To the reader: each result here is what a machine-learned model estimates the named functional would give, not a calculation or measurement. Some random noise has been added.

The pair binding energy (neutral pair from neutral constituents, positive if bound) for manganese in an interstitial position adjacent to sodium in an interstitial position in germanium, according to surrogate hybrid DFT (HSE06), is about 0.92 eV.
Evaluating the total complex binding energy (summed formation energies of the neutral constituents minus that of the neutral cluster) for the S2Bi2V complex in Si-I with surrogate hybrid DFT (HSE06) gives 9.2 eV.
Note that the surrogate hybrid DFT (HSE06) complex binding energy for neutral defects (isolated defects minus complex) for a defect pair of substitutional In and substitutional Cd (In_Si–Cd_Si) in diamond cubic Si is 0.92 eV.
The surrogate hybrid DFT (HSE06) complex binding energy (neutral defects, positive if bound) for the lithium–aluminum complex (Li_Ge–Al_i) in diamond-cubic germanium (Fd-3m, cubic) is 3.8 eV.
If surrogate hybrid DFT (HSE06) is used for the Cl_i defect trapped by the vacancy-dopant cluster B2V in diamond-cubic Ge, the resulting interstitial detachment energy (cost of moving the added interstitial far from the cluster, all species neutral) is 4.2 eV.
This section concerns a complex of substitutional Mn and an O interstitial defect (Mn(Ge)–Oᵢ) in diamond-cubic germanium (Fd3̄m), whose complex binding energy (positive means attraction) for neutral pair from neutral constituents in surrogate hybrid DFT (HSE06) is 0.80 eV.
